# Output of a DFT surrogate for materials that may not exist (not first-principles results)

compound	symmetry	system	method	remark	result
Ga2SiN3	P21/c	-	ML-r²SCAN	-	effective mass of a hole (m*_h) 1.46 m_0
non-crystalline strontium zirconium oxynitride (Zr/(Sr+Zr) = 0.44, N/(N+O) = 0.5)	-	-	ML-r²SCAN with HSE06's shift	a learned potential made the glass; this method failed a lab check	estimated band gap energy by the Tauc method 2.91 eV
film of Cu2CdSiTe4(001) on Hf(0001)	-	-	ML-r²SCAN+rVV10	this method failed a lab check	work of separation (WoS) 2.41 J m⁻²
orthorhombic NbZr3Se6	Cmcm	(021) facet	ML-r²SCAN+rVV10	-	surface energy per unit area 0.73 J m⁻²
amorphous Si74Mg20Ni6 oxynitride with 35% N	-	-	ML-r²SCAN	a learned potential made the glass	static dielectric constant 7.17
Pd3B on InAs(001)	-	-	ML-r²SCAN	-	interfacial energy 0.45 J m⁻²
orthorhombic Ba5GaRh2O11	Pnma	-	ML-r²SCAN	-	estimated E_gap 0.09 eV
Ibam Na3AgO2(110) on F-43m BeSe(110)	-	-	ML-r²SCAN+rVV10 with HSE06 band edges	-	barrier height for holes going from Na3AgO2 to BeSe 0.83 eV